These calculated values have been blurred a little, so none is exact

Q: What does approximate HSE06 give for Al on Zr's site next to C on O's site in monoclinic ZrO2?
A: The charge-conserving binding energy for Al_Zr(-1) + C_O(+3) → Al_Zr–C_O(+2) is 2.48 eV.

Task: estimate the approximate HSE06 result for C occupying one O site as a nearest neighbour of the F-on-O substitution in HfZrO4 (space group Pc) (an ordered alloy).
Answer: neutral binding energy 2.6 eV

Task: estimate the approximate HSE06 result for Mg replacing a Ga atom paired with an extra, interstitial F atom in wurtzite GaN (space group P63mc) (remark: Mg_Ga–F_i can rearrange into a lower defect).
Answer: (-1/-2) level measured from the valence band maximum 1.07 eV

Q: What does approximate HSE06 give for the first-neighbour pair formed by Ca on the Hf sublattice and a single C atom replacing O in monoclinic HfO2 (remark: the host may rearrange around C_O–Ca_Hf(+1))?
A: The +2/+1 thermodynamic level (from VBM) is 3.15 eV.

Q: What does approximate HSE06 give for C occupying one Al site next to La at a site normally held by Al in α-Al2O3 (remark: C_Al–La_Al(-3) has rearranged away from the named sites; C_Al–La_Al(-4) has rearranged away from the named sites; the host may rearrange around C_Al–La_Al(-4); C_Al–La_Al(-4) may not be converged)?
A: The thermodynamic charge transition level (-3/-4) from the valence band is 6.56 eV.

Q: What does approximate HSE06 give for interstitial nitrogen beside substitutional oxygen on the carbon sublattice in 4H-SiC (remark: O_C–N_i(+1) can rearrange into a lower defect; O_C–N_i can rearrange into a lower defect; N_i can rearrange into a lower defect)?
A: The binding energy when E_F lies at the valence band's top is -0.09 eV.

Q: What does approximate HSE06 give for a complex of Hf on the Si site and a Hf atom occupying a Si site in alpha-quartz SiO2?
A: The binding energy of the complex formed via Hf_Si(-1) + Hf_Si(0) → Hf_Si–Hf_Si(-1) is 0.28 eV.